{"compound": "InSnLuSe", "space_group": "R3m", "method": "ML-r²SCAN+rVV10", "σ_abs/V for a small spherical nanoparticle in water at λ = 700–1350 nm [μm²/μm³]": 4.1}
{"compound": "tetragonal GaH2PdSr", "space_group": "No. 119", "method": "ML-r2SCAN", "σ_abs/V for a small spherical nanoparticle in water at λ = 700–1350 nm [μm²/μm³]": 8.3}